Surrogate-model predictions

Task: estimate the estimated r2SCAN result for diffusing N interstitials [+5] in rutile SnO2.
Answer: energy barrier for diffusion (excluding formation) 0.96 eV

Task: estimate the estimated HSE06 result for the Mn_i-Na_i pair in monoclinic HfO2 (remark: shallow levels aren't counted).
Answer: location of ε(-1/-2) above the valence band edge 5.67 eV